Values estimated by a neural network (not first-principles results):

According to ML-r²SCAN, TiMoCr (Imma) has a C<sub>12</sub> of 137 GPa. At the ML-r²SCAN level, TlInF6 (C2/c) shows a C<sub>12</sub> of 8 GPa. At the ML-r2SCAN+rVV10 level, Ca<sub>7</sub>Re<sub>3</sub>O<sub>2</sub> (calcium rhenium oxide) (I4/mmm) shows a C<sub>12</sub> of 41 GPa. At the ML-r²SCAN level, the Ca-Ru-In compound Ca<sub>2</sub>RuIn (Fm-3m) shows a C<sub>12</sub> of 48 GPa.